Properties predicted by machine learning for possibly hypothetical materials:

ML-r²SCAN+D3 predicts that Te0.84Ga0.16 glass (remark: a learned potential made the glass) has a predicted gap without tail states of 0.89 eV.
ML-r²SCAN+rVV10 predicts that W(110) on BiOCl(001) (remark: this method failed a lab check) has an interfacial cleavage energy of 0.66 J m-2.
ML-r²SCAN+rVV10 gives amorphous Ag43Se57 (remark: a learned potential made the glass) a volumetric mass density of 6.74 g/cm³.
ML-r²SCAN+rVV10 gives monolayer PbI2 on Ti(11-20) an unrelaxed work of adhesion of 3.18 J m-2.
ML-r²SCAN predicts that a CeSiO(001) slab (space group P4/mmm, no. 123) has a surface energy σ of 1.01 J m-2.
ML-r²SCAN predicts that largely disordered Ti3Tl on top of amorphous Al2O3 (remark: a learned potential made the glass; this method failed a lab check) has an EWF of 3.74 eV.
ML-r²SCAN gives AgGaGeO4 (space group I-4, no. 82) (at 300 K) an isotopically pure lattice thermal conductivity of 2.52 W/m-K.
ML-r²SCAN predicts that Ca2PbZrO6 (space group R3) has a shear modulus G of 62 GPa.